Machine-learning estimates, not calculations

Calculations on the 1NN complex of Ga substituting for La with a single Ca atom replacing La in hexagonal La2O3 with ML-estimated HSE06 yield a defect-pair binding energy for Ca_La(0) + Ga_La(+1) → Ca_La–Ga_La(+1) of 0.5 eV.

Calculations on Na on the Zr site beside Cd on the Zr site in monoclinic ZrO2 in P21/c with ML-HSE06 yield a binding energy (positive if they attract) (Cd_Zr(-1) + Na_Zr(-1) → Cd_Zr–Na_Zr(-2)) of 0.79 eV.

Calculations on a single Mo atom replacing Ge as a nearest neighbour of the Sb-on-Ge substitution in rutile GeO2 with surrogate HSE06 yield an equilibrium binding energy at the valence band's top of -0.66 eV.

Calculations on the Ni_i defect and C at a site normally held by Hf on neighbouring sites in monoclinic HfO2 in P21/c with surrogate HSE06 yield a fixed-charge binding energy for C_Hf(0) + Ni_i(+2) → C_Hf–Ni_i(+2) of 1.86 eV.

Calculations on a single B atom replacing Cd adjacent to a single H interstitial in sphalerite-type CdTe with surrogate HSE06 yield a binding energy for E_F pinned at the conduction band's bottom of 1.18 eV.

With estimated HSE06, we obtain for a Be atom occupying a Ga site paired with a Li atom at an interstitial site in zinc-blende GaSb in F-43m a binding energy (positive if they attract) (between neutral defects) of 1.01 eV.

Calculations on a single F atom replacing O next to a vacancy on the O sublattice in rock-salt MgO with ML-estimated HSE06 yield a binding energy (positive if they attract) (between neutral defects) of 0.16 eV.

With estimated HSE06, we obtain for the Cl_N-P_Al pair in 2H-AlN a reaction energy gain for Cl_N(0) + P_Al(0) → Cl_N–P_Al(0) of 3.32 eV.

Calculations on the Ni_Si substitutional defect immediately neighbouring Sb substituting for Si in 4H-SiC with estimated HSE06 yield a charge-conserving binding energy for Ni_Si(-1) + Sb_Si(+1) → Ni_Si–Sb_Si(0) of 0.41 eV.

With surrogate HSE06, we obtain for Nb on Ti's site next to interstitial Be in rutile TiO2 a binding energy (positive if they attract) (Nb_Ti(+1) + Be_i(+2) → Nb_Ti–Be_i(+3)) of -0.03 eV.

Calculations on the Li_B substitutional defect adjacent to the C-on-As substitution in zinc-blende BAs with estimated HSE06 yield a binding energy when E_F lies at the conduction band's bottom of -0.54 eV.

Calculations on the Na-on-Ga substitution immediately neighbouring the C-on-O substitution in β-Ga2O3 with ML-predicted HSE06 yield a reaction energy gain for C_O(+4) + Na_Ga(-2) → C_O–Na_Ga(+2) of 3.65 eV.

Calculations on the nearest-neighbour configuration of one P atom in place of a host Al atom and H at an interstitial site in α-Al2O3 with ML-estimated HSE06 yield a stabilization energy of the pair in P_Al(-2) + H_i(-1) → P_Al–H_i(-3) of 1.25 eV.

Calculations on a complex of K at an interstitial site and one C atom in an interstitial position at nearest-neighbour separation in wurtzite ZnO in P63mc with estimated HSE06 yield a binding energy for E_F pinned at mid-gap of -0.18 eV.

Calculations on a missing N atom next to a Ga interstitial in wurtzite GaN with estimated HSE06 yield a binding energy (attraction positive) for v_N(0) + Ga_i(+1) → v_N–Ga_i(+1) of 2.79 eV.

Calculations on interstitial Cu next to interstitial O in α-quartz SiO2 with ML-estimated HSE06 yield a reaction energy gain for Cu_i(+2) + O_i(0) → Cu_i–O_i(+2) of 0.51 eV.

With ML-HSE06, we obtain for Sc at a site normally held by Si and one Ti atom in place of a host Si atom side by side in β-Si3N4 a binding energy for Sc_Si(+1) + Ti_Si(0) → Sc_Si–Ti_Si(+1) of 0.33 eV.

With ML-estimated HSE06, we obtain for a nearest-neighbor pair of a Si_S substitution and Cd in place of one Zn atom in zinc-blende ZnS a binding energy (positive if they attract) (Cd_Zn(0) + Si_S(-2) → Cd_Zn–Si_S(-2)) of 0.2 eV.

With ML-predicted HSE06, we obtain for a Mn_i interstitial beside Ti in place of one Si atom in orthorhombic Si2N2O a binding energy when E_F lies at the valence band's top of 0.41 eV.

Calculations on interstitial Co immediately neighbouring the Li interstitial in bixbyite Sc2O3 with ML-estimated HSE06 yield a binding energy of the neutral pair of 0.81 eV.

Calculations on Se on As's site next to Si on As's site in ZB GaAs with surrogate HSE06 yield a neutral complex dissociation energy of 1.63 eV.

Calculations on one C atom in place of a host P atom and the W_Ga substitutional defect on neighbouring sites in zinc-blende GaP in F-43m with estimated HSE06 yield a binding energy of the neutral pair of 2.07 eV.

Calculations on the Ag_Si-Cl_i complex in silicon with estimated HSE06 yield a reaction energy gain for Ag_Si(-1) + Cl_i(+1) → Ag_Si–Cl_i(0) of 1.28 eV.

Calculations on the Cu interstitial with C at an interstitial site as its nearest neighbour in bulk hexagonal BN with ML-HSE06 yield a binding energy of the pair in charge state -1 of 4.07 eV.